Rough figures, taken from calculations and perturbed at random

Formula; Symmetry; System; Functional; Remark; Result
Si2N2O (disilicon dinitride oxide); No. 36; interstitial zirconium diffusion, orthorhombic, charge state +2, unpaired electrons: 2; approximate r2SCAN meta-GGA; -; barrier to migration in the [0 0 1] direction 1.49 eV
CdTe (cadmium telluride); No. 216; diffusion of the As_Te-Vac_Te complex, zinc-blende, charge state +1; approximate HSE06 hybrid DFT; -; migration barrier for 3D percolation 1.75 eV
La2O3 (lanthanum(III) oxide); No. 164; interstitial manganese diffusion, hexagonal, charge state +2, unpaired electrons: 5; approximate HSE06 hybrid DFT; The lowest form's or the saddle's largest moves, in the smaller cell and then in HSE06, add up to over 0.8 Å, so HSE06's value is less sure; 2D migration barrier in the (0 0 1) plane 0.35 eV
ZrSiO4; I41/amd; Ti migration by the interstitial mechanism, zircon-type, charge +4; approximate r2SCAN meta-GGA; In r2SCAN a form with the displaced host atom further from the guest, or the host further rearranged, lies up to 0.6 eV below the lowest compact form; barrier to migration in the [0 0 1] direction 0.46 eV
Ir; Fm-3m; Ru migration by the vacancy mechanism, fcc, on Ir's site, paired with a vacancy of Ir; approximate r2SCAN meta-GGA; -; migration barrier for 3D percolation 2.79 eV
BeO (beryllia); No. 186; interstitial copper diffusion, wurtzite, charge state 0, unpaired electrons: 1; approximate r2SCAN meta-GGA; -; 2D migration barrier in the (0 0 1) plane 0.69 eV
HfSiO4 (hafnium orthosilicate); No. 141; interstitial magnesium diffusion, zircon-type, charge state +2; approximate r2SCAN meta-GGA; -; barrier to migration in the [0 0 1] direction 0.61 eV
ZnTe (zinc telluride); No. 216; interstitial platinum diffusion, zinc-blende, charge state 0; approximate r2SCAN meta-GGA; -; migration barrier for 3D percolation 1.11 eV
Cu2O (dicopper oxide); No. 224; interstitial phosphorus diffusion, cuprite, charge state +1; approximate r2SCAN meta-GGA; At the highest saddle the closed shell isn't the lowest electronic state; migration barrier for 3D percolation 1.41 eV
SiC (silicon carbide); No. 216; diffusion of the Se_Si-Vac_Si complex, 3C, charge state +1, unpaired electrons: 1; approximate r2SCAN meta-GGA; -; migration barrier for 3D percolation 6.43 eV
Rh; Fm-3m; Ga migration by the vacancy mechanism, fcc, on Rh's site, paired with a vacancy of Rh; approximate r2SCAN meta-GGA; -; migration barrier for 3D percolation 1.1 eV
GaP (gallium(III) phosphide); No. 216; interstitial lanthanum diffusion, zinc-blende, charge state +3; approximate r2SCAN meta-GGA; -; migration barrier for 3D percolation 1.19 eV
ZnSe (zinc(II) selenide); No. 216; interstitial fluorine diffusion, zinc-blende, charge state -1; approximate HSE06 hybrid DFT; -; migration barrier for 3D percolation 1.36 eV
LaAlO3 (lanthanum aluminum oxide); No. 167; interstitial cobalt diffusion, rhombohedral, charge state 0, unpaired electrons: 1; approximate r2SCAN meta-GGA; -; migration barrier for 3D percolation 1.79 eV
YOF (yttrium oxyfluoride); No. 166; diffusion of the Mg_Y-Vac_Y complex, rhombohedral, charge state -4; approximate r2SCAN meta-GGA; "1 of the search's elastic bands or relaxations gave no result, which could hide a lower path; The guest and the vacancy have formal charges of one sign, so they may repel, and be kept together only by the definition"; 2D migration barrier in the (0 0 1) plane 3.02 eV
YF3 (yttrium trifluoride); No. 62; interstitial tin diffusion, orthorhombic, charge state 0; approximate r2SCAN meta-GGA; -; barrier to migration in the [0 1 0] direction 1.17 eV
Ti (titanium); No. 194; interstitial oxygen diffusion, hcp; approximate r2SCAN meta-GGA; -; migration barrier for 3D percolation 2.23 eV
Ge (germanium); No. 227; interstitial antimony diffusion, diamond-cubic, charge state +1; approximate HSE06 hybrid DFT; -; migration barrier for 3D percolation 0.85 eV
ZrN (zirconium mononitride); No. 225; diffusion of the S_N-Vac_N complex, rock-salt; approximate r2SCAN meta-GGA; -; migration barrier for 3D percolation 3.72 eV
Al2O3 (aluminium oxide); No. 12; interstitial fluorine diffusion, θ-phase, charge state -1; approximate HSE06 hybrid DFT; -; barrier to migration in the [0 1 0] direction 0.24 eV
In2O3 (indium sesquioxide); No. 206; interstitial cobalt diffusion, bixbyite, charge state +2, unpaired electrons: 3; approximate r2SCAN meta-GGA; -; migration barrier for 3D percolation 1.25 eV
SiGe; F-43m; Zn migration by the interstitial mechanism, ordered zinc-blende, charge 0; approximate r2SCAN meta-GGA; -; migration barrier for 3D percolation 0.91 eV
Y3Al5O12 (yttrium aluminum garnet); No. 230; interstitial magnesium diffusion, garnet, charge state +2; approximate r2SCAN meta-GGA; -; migration barrier for 3D percolation 0.63 eV
SnO2; P42/mnm; In migration by the interstitial mechanism, rutile, charge +3; approximate r2SCAN meta-GGA; -; barrier to migration in the [0 0 1] direction 0.74 eV
GeO2 (germanium oxide); No. 152; interstitial platinum diffusion, α-quartz, charge state +2; approximate r2SCAN meta-GGA; -; barrier to migration in the [0 0 1] direction 0.61 eV
InP (indium(III) phosphide); No. 216; interstitial sodium diffusion, zinc-blende, charge state +1; approximate r2SCAN meta-GGA; -; migration barrier for 3D percolation 0.86 eV
Y2O3 (yttrium(III) oxide); No. 206; interstitial palladium diffusion, bixbyite, charge state +2, unpaired electrons: 2; approximate HSE06 hybrid DFT; "If the spin changes on the way, to 0 unpaired electrons, the barrier in r2SCAN could be as low as 1.27 eV; If the spin changes on the way, to 0 unpaired electrons, the barrier in HSE06 could be as low as 1.28 eV"; migration barrier for 3D percolation 1.94 eV
CaF2 (calcium fluoride); No. 225; interstitial tantalum diffusion, fluorite-type, charge state +2, unpaired electrons: 1; approximate HSE06 hybrid DFT; -; migration barrier for 3D percolation 2.83 eV
TiC (titanium monocarbide); No. 225; diffusion of the O_C-Vac_C complex, rock-salt; approximate r2SCAN meta-GGA; -; migration barrier for 3D percolation 3.48 eV
GaAs (gallium(III) arsenide); No. 216; interstitial hafnium diffusion, zinc-blende, charge state +2, unpaired electrons: 2; approximate HSE06 hybrid DFT; "The search reached its limit of time before it had tried every likely hop, so a lower path is likelier than usual; If the spin changes on the way, to 0 unpaired electrons, the barrier in r2SCAN could be as low as 0.98 eV; If the spin changes on the way, to 0 unpaired electrons, the barrier in HSE06 could be as low as 1.01 eV"; migration barrier for 3D percolation 1.81 eV
HfO2 (hafnium dioxide); No. 29; interstitial hydrogen diffusion, polar orthorhombic, charge state -1; approximate HSE06 hybrid DFT; -; barrier to migration in the [1 0 0] direction 1.35 eV
Al (aluminum); No. 225; diffusion of the Ta_Al-Vac_Al complex, fcc; approximate r2SCAN meta-GGA; -; migration barrier for 3D percolation 2.52 eV